| compound | space group | case | theory | diffusion energy barrier [eV] |
|---|---|---|---|---|
| triclinic Fe7H8O18Si3 | #1 | V_O migration, ion charge: -2, path: the easiest | ML-r2SCAN on a learned potential's paths | 1.05 |
| Sc2Zr2O7 | Amm2 | Zr migration by the interstitial mechanism, charge: 3, path: the easiest | ML-r2SCAN on a learned potential's paths | 1.56 |
| tetragonal Hf4IrNi2 | #139 | Hf_i migration, path: the easiest | ML-r2SCAN on a learned potential's paths | 0.74 |
| C5H5N3O4 | P21/c | H migration by the interstitial mechanism, charge: 2, path: the easiest | ML-r2SCAN+rVV10 on a learned potential's paths | 0.58 |
| monoclinic AgCdGaSe3 | #8 | Ag_i migration, ion charge: 1, path: the easiest | ML-r2SCAN+rVV10 on a learned potential's paths | 0.09 |
| orthorhombic HfSc3Zr2 | #59 | V_Hf migration, path: the easiest | ML-r2SCAN on a learned potential's paths | 1.25 |
| delafossite platinum cobalt oxide | - | V_O migration, path: the easiest | ML-r2SCAN+U on a learned potential's paths | 4.51 |
| rhombohedral Li2N4SnW | #148 | V_Sn migration, ion charge: 2, path: the easiest | ML-r2SCAN on a learned potential's paths | 1.70 |
| monoclinic magnesium molybdate (MgMoO4) | #13 | V_Mg migration, ion charge: 2, path: the easiest | ML-r2SCAN on a learned potential's paths | 1.58 |
| monoclinic yttrium tungstate (Y2W3O12) | #15 | V_Y migration, ion charge: 3, path: the easiest | ML-HSE06 on a learned potential's paths | 2.30 |
| trigonal CrHoO6P | #163 | V_Ho migration, ion charge: 3, path: the easiest | ML-HSE06 on a learned potential's paths | 2.92 |
| Cu2MgSiSe4 | Pmn21 | Cu migration by the vacancy mechanism, charge: 1, path: the easiest | ML-r2SCAN on a learned potential's paths | 0.82 |
| cubic Al8As7P | #216 | V_Al migration, ion charge: 3, path: the easiest | ML-HSE06 on a learned potential's paths | 1.98 |
| monoclinic Am3LaN16Ta9 | #10 | V_N migration, path: the easiest | ML-r2SCAN on a learned potential's paths | 1.99 |
| As2Te2Se | C2/m | Te migration by the interstitial mechanism, charge: 2, path: the easiest | ML-HSE06 on a learned potential's paths | 0.27 |
| Tl3AsS4 | Pnma | Tl migration by the vacancy mechanism, charge: 1, path: the easiest | ML-HSE06 on a learned potential's paths | 0.40 |